Surrogate-model predictions

bixbyite In2O3 (space group Ia-3), interstitial H next to interstitial Mn | surrogate HSE06 (remark: shallow levels aren't counted) | transition level ε(2+/3+) measured down from the CBM 1.08 eV
diamond (carbon), B-H pair (B$_{C}$–H$_{i}$) | ML-predicted HSE06 (remark: shallow levels aren't counted) | transition level ε(1−/0) measured down from the CBM 1.48 eV
cubic calcium fluoride, Sr-Zn pair (Sr$_{Ca}$–Zn$_{Ca}$) | ML-predicted HSE06 (remark: shallow levels aren't counted) | transition level ε(0/1+) measured down from the CBM 8.23 eV
4H-SiC (space group P63mc), Se on Si's site next to interstitial Cr | ML-HSE06 (remark: shallow levels aren't counted) | transition level ε(3+/4+) measured down from the CBM 3.1 eV
monoclinic zirconium dioxide, Al-N pair (Al$_{Zr}$–N$_{i}$) | surrogate HSE06 (remark: shallow levels aren't counted) | transition level ε(0/1+) measured down from the CBM 2.69 eV
2H-tungsten disulphide, Ta-Ti pair (Ta$_{W}$–Ti$_{W}$) | ML-estimated HSE06 (remark: shallow levels aren't counted) | transition level ε(3−/2−) measured down from the CBM 0.27 eV
2H-MoS2 (space group P63/mmc), In on Mo's site next to P on S's site | estimated HSE06 (remark: shallow levels aren't counted) | transition level ε(3−/2−) measured down from the CBM 0.44 eV
InGaZnO4 (space group P2/m), Y on In's site next to interstitial F, an ordered alloy | surrogate HSE06 (remark: shallow levels aren't counted) | transition level ε(1+/2+) measured down from the CBM 2.96 eV
α-Al2O3 (space group R-3c), La on Al's site next to interstitial Cu | ML-HSE06 (remark: shallow levels aren't counted) | transition level ε(2+/3+) measured down from the CBM 7.18 eV
2H-tungsten diselenide, Al-As pair (Al$_{W}$–As$_{W}$) | estimated HSE06 (remark: shallow levels aren't counted) | transition level ε(1−/0) measured down from the CBM 1.18 eV
β-Ga2O3 (space group C2/m), Re on Ga's site next to interstitial Li | ML-estimated HSE06 (remark: shallow levels aren't counted) | transition level ε(2+/3+) measured down from the CBM 2.05 eV
anatase (titania), Mo-W pair (Mo$_{Ti}$–W$_{Ti}$) | surrogate HSE06 (remark: shallow levels aren't counted) | transition level ε(3+/4+) measured down from the CBM 0.87 eV
aluminum nitride, Nb-Sb pair (Nb$_{Al}$–Sb$_{Al}$) | ML-estimated HSE06 (remark: shallow levels aren't counted) | transition level ε(3+/4+) measured down from the CBM 3.65 eV
gallium(III) nitride, Na-Zn pair (Na$_{Ga}$–Zn$_{Ga}$) | surrogate HSE06 (remark: shallow levels aren't counted) | transition level ε(2−/1−) measured down from the CBM 2.16 eV
Cu2O (space group Pn-3m), Cl on O's site next to P on O's site | estimated HSE06 (remark: shallow levels aren't counted) | transition level ε(0/1+) measured down from the CBM 1.69 eV
A-lanthana, C-Sr pair (C$_{O}$–Sr$_{La}$) | estimated HSE06 (remark: shallow levels aren't counted) | transition level ε(3+/5+) measured down from the CBM 2.66 eV